# Neural-network predictions for known or invented materials

At the ML-HSE06 level, a vanadium-for-silicon substitution in CdSiAsP (I212121, no. 24) (remark: further charges may be stable) shows a transition level above valence band (+1/0) of 0.01 eV. At the ML-HSE06 level, the fluorine vacancy in La3AgF10 (Fm-3m, no. 225) (remark: further charges may be stable) shows a transition level above valence band (+1/0) of 4.36 eV. At the ML-DD-RSH-CAM level, a titanium-for-tantalum substitution in TaMg2N3 (C2/m, no. 12) (remark: further charges may be stable) shows a transition level above valence band (+1/0) of 0.01 eV. At the ML-HSE06 level, a calcium-for-zinc substitution in ZnCd2Se2S (Cmc21, no. 36) (remark: further charges may be stable) shows a transition level above valence band (+1/0) of 0.01 eV. At the ML-HSE06 level, interstitial As in Rb3Ba2W2O8(AsO4) (P21) (remark: further charges may be stable) shows a transition level above valence band (+1/0) of 3.56 eV. At the ML-r2SCAN with HSE06 band edges level, lithium on the nitrogen site in Zr7Li2N10 (C2/m, no. 12) (remark: further charges may be stable) shows a transition level above valence band (+1/0) of 1.84 eV. At the ML-r2SCAN with HSE06 band edges level, a magnesium-for-yttrium substitution in Y2O3 (Ia-3, no. 206) (remark: further charges may be stable) shows a transition level above valence band (+1/0) of 0.95 eV. According to ML-HSE06, interstitial boron in Ti3Bi4O12 (Pc, no. 7) (remark: further charges may be stable) has a transition level above valence band (+1/0) of 3.25 eV.